Estimates, from a fitted model

# ML-estimated volume per atom [Å³]; ML-estimated bulk modulus B [GPa]; ML-estimated thermal conductivity [W/(m K)]
PbDy2CoO5: 13.6 130 1.81
H2MnGe3O8: 10.8 100 2.83
NdSiAg: 21 90 2.13
CsAs2H5O8: 13.4 21 1.35
Ni2SrGe: 19.3 72 31.1
Cu3Mn4MgO12: 9.4 190 4.62
RhCePO: 16.6 120 3.81
NbLa2NaO6: 13.9 90 1.96
Zr4Ba8I9N7: 28 38 1.34
Zn2SO5: 12.3 60 2.44
Er4Ge3S12: 23 53 1.60
KTe3O3: 22 26 1.41
HC5SBrP3I (P2_1/c, no. 14): 19.8 12 2.20
Ga3TiH6Se3I: 19.5 16 1.56
DyBiFe: 23 75 2.59
K0.95Cs0.05Te: 43 14 0.79
CdNa2P4O12: 12.6 53 1.75
AgNd2RbS4: 26 51 1.30
AsPNi: 15.7 120 8.5
CeH7C2AsO8: 10.2 35 1.74
CuBi0.8Pd0.2S2: 21 54 0.68
Gd3KF10: 13.9 78 2.29
Zn4LiSbO7: 10.8 130 3.11
Sb17S15: 26 28 1.35
H4WClF6: 12.4 16 1.45
Co6PS5Cl (F-43m): 15.1 90 2.85
CuYSCl2: 23 41 1.32
NdSr2AsO6: 14.0 130 2.26
Mn25O21: 11.5 140 5.9
Na2CaO2: 13.9 72 9.0
InRbP4O12: 14.0 40 2.23
LaSrSe3: 29 51 1.08